ML estimates for known or invented materials:

With ML-r2SCAN, we obtain for Zr12TaMg3 (P4/mmm) a DOS at the Fermi level of 1.0 per eV per atom.

Calculations on Nb6PtW (Amm2) with ML-r2SCAN yield a DOS at the Fermi level of 0.60 per eV per atom.